Estimates, from a fitted model

# ML-estimated elastic modulus [GPa]; ML-estimated average atomic volume [Å³]
Si₀.₈₅Pt₀.₁₅C₁.₀₁₇B₀.₀₁₅ 340 11.03
Si3SnTe4 40 28.5
Ti₂BTe 180 15.86
Ti0.1V0.9C 460 9.40
Nb₀.₇₅Hf₀.₂₅C 480 11.34
CaNiSn (P4/nmm) 77 21.5
Pr₄WO₉ 160 14.51
GaB2Pt5 (I4/mcm) 170 12.99